Properties predicted by machine learning for materials that may not exist (not calculations).

Sr$_4$Zn$_2$PtRh (R3m)
functional: ML-r2SCAN+rVV10
intraband plasma frequency: 3.08 eV

Pt4Ge5 (Pnma)
functional: ML-DFT (r2SCAN)
intraband plasma frequency: 3.46 eV

non-crystalline 62SiO$_2$·38TiO$_2$
functional: ML-r2SCAN with HSE06's shift
remark: a learned potential made the glass; this method failed a lab check
estimated E$_g$ (Tauc): 4.70 eV

ZnNiF$_5$ (C2/c)
functional: ML-r2SCAN+U and HSE06
high-frequency dielectric constant: 2.80

non-crystalline Ge$_{37}$P$_{32}$Se$_{31}$
functional: ML-DFT (r2SCAN)
remark: a learned potential made the glass
zero-frequency dielectric constant: 17.9

Ca$_2$Al$_4$Ge$_2$Se$_9$O$_3$ (P-1)
functional: ML-DFT (r2SCAN)
effective mass of electrons: 0.63 m_e

Tb$_4$GaS$_3$ (Pm-3m)
functional: ML-r2SCAN+rVV10
heat of formation: -1.96 eV per atom

Cd$_2$TePb$_2$Se$_5$ (Pbca)
functional: ML-DFT (r2SCAN)
bulk modulus: 34.6 GPa

Sr6Mg7H26 (Immm)
functional: ML-DFT (r2SCAN)
G-modulus: 33.2 GPa

Be27TeS26 (R3m), (11-20) surface
functional: ML-DFT (r2SCAN)
ionization energy: 6.08 eV

KFeI$_3$ (Pnma)
functional: ML-r2SCAN+U+rVV10 and PBEsol+U
static dielectric constant: 8.9

Hf$_3$PbSn$_4$O$_{12}$(021) surface (Pm)
functional: ML-DFT (r2SCAN)
E$_{surf}$: 0.84 J m-2

non-crystalline Bi$_{0.82}$Hf$_{0.09}$La$_{0.05}$Si$_{0.04}$O$_{1.278}$N$_{0.191}$
functional: ML-DFT (r2SCAN)
remark: a learned potential made the glass
zero-frequency dielectric constant: 25.2

Sr$_3$CdO$_4$ (Cmmm)
functional: ML-r2SCAN+rVV10
G-modulus: 56 GPa

P$_3$H$_3$C$_2$O$_9$ (P-1), neutral H-site vacancy (VH), H-rich
functional: ML-DFT (r2SCAN)
formation energy: 2.38 eV

Sr$_3$Mg$_6$CdSnAs$_8$ (I-42d)
functional: ML-DFT (r2SCAN)
static dielectric constant: 17.9